# Estimates from a network trained on simulations for materials that may not exist (not first-principles results)

Crystal  Space group  System  Method  Ionisation energy [eV]
Sr2RuF8  C2/m  (20-1) surface, from the bulk band edges  ML-DFT-r2SCAN  7.05
BrMgNa2Sb  P4/nmm  (102) face, from the bulk band edges  ML-DFT-HSE06  3.89
SrCuN  C2/c  (110) surface, from the bulk band edges  ML-DFT-HSE06  2.65
Ca4Hf8Mg3MnSe24  P1  (02-1) face, from the bulk band edges  ML-r²SCAN+rVV10  5.73
BiLaNa2Se4  P2/m  (110) face, from the bulk band edges  ML-DFT-HSE06  5.32
N4Zr3  P6_3/m  (10-10) face, from the bulk band edges  ML-DFT-HSE06  4.82
As4HgSi2Zn  I-4  (100) face, from the bulk band edges  ML-DFT-r2SCAN  5.13
BeS2Zn  P-4m2  (001) face, from the bulk band edges  ML-DFT-r2SCAN  5.71
CaPO3  P-1  (100) surface, from the bulk band edges  ML-DFT-r2SCAN  6.43
Bi5PS6  C2/m  (201) face, from the bulk band edges  ML-r²SCAN+rVV10  5.18
Ga2O8V3  P6_3mc  (10-10) face, from the bulk band edges  ML-DFT-HSE06  6.01
S2Sb2Te  R-3m  (01-15) face, from the bulk band edges  ML-r²SCAN+rVV10  5.11
Sr3BiAlO6  P21/c  (001) surface, from the bulk band edges  ML-DFT-HSE06  4.31
CoNaO2  P6_3/mmc  (0001) face, from the bulk band edges  ML-r²SCAN+U  2.34
Ca4AsNSe  I4mm  (100) surface, from the bulk band edges  ML-DFT-r2SCAN  3.27
MgPbO3  R-3  (10-14) surface, from the bulk band edges  ML-DFT-r2SCAN  7.60
Ca2O7P2  Pnma  (011) face, from the bulk band edges  ML-DFT-r2SCAN  6.01
AlF6LiNa2  P2_1/c  (20-1) face, from the bulk band edges  ML-DFT-HSE06  9.98
CuKO2  P4/mbm  (110) face, from the bulk band edges  ML-r²SCAN+U  4.04
cotunnite F2Sr  -  (001) face, from the bulk band edges  ML-DFT-HSE06  8.46
Ag2GeO6Sc2  C2/m  (001) face, from the bulk band edges  ML-DFT-r2SCAN  3.69
Be2HgSeTe2  Cmc2_1  (110) face, from the bulk band edges  ML-r²SCAN+rVV10  5.41
Fe2MnO20PRe4  I4_1md  (100) face, from the bulk band edges  ML-r²SCAN+U  7.73
Na2BeGeO4  P21/c  (11-3) surface, from the bulk band edges  ML-DFT-HSE06  7.12
BiInS6Y2  Ibca  (110) face, from the bulk band edges  ML-DFT-r2SCAN  6.06
OsSi2  Pnnm  (110) face, from the bulk band edges  ML-DFT-r2SCAN  5.05
Ag2SiTe3  Cc  (010) face, from the bulk band edges  ML-DFT-HSE06  5.34
Fe2O6Ra3  I4/mmm  (001) face, from the bulk band edges  ML-DFT-HSE06  4.10
Ce2O5Ti  C2/c  (11-2) face, from the bulk band edges  ML-DFT-HSE06  4.66
AsSiTe3  R-3  (0001) face, from the bulk band edges  ML-r²SCAN+rVV10  4.79
FeSSe  P2_1/c  (010) face, from the bulk band edges  ML-DFT-HSE06  5.56
GeMgO6Y2  C2  (101) face, from the bulk band edges  ML-r²SCAN+U  6.72